Formula; Symmetry; Method; Elastic constant C11 [GPa]
Sr21Ca3Tl4O32; P3m1; ML-r2SCAN; 152